Sr₇Th₇BP₈ in I4/mmm, #139 was studied in ML-r2SCAN, where its elastic stiffness C12 equals 35 GPa. Er(IO3)3 in P21/c was studied in ML-r2SCAN+rVV10, where its elastic stiffness C12 equals 24 GPa. Pt₂RhPr₃ in P4/mmm, #123 was studied in ML-r2SCAN, where its elastic stiffness C12 equals 87 GPa. Within ML-r2SCAN+rVV10 and r2SCAN, Tl₃Bi₉Mo₂S₂₂ in Pnma, #62 is found to have an elastic stiffness C12 of 18 GPa. Within ML-r2SCAN, La13Ca2 in P-1 is found to have an elastic stiffness C12 of 13 GPa. Within ML-r2SCAN+U, CaLaCrTeO₆ in Pc, #7 is found to have an elastic stiffness C12 of 109 GPa. Within ML-r2SCAN, NdZn2Si2 in I4/mmm is found to have an elastic stiffness C12 of 64 GPa. Within ML-r2SCAN, Ca18Tc3H16O36 in Cmc21 is found to have an elastic stiffness C12 of 48 GPa.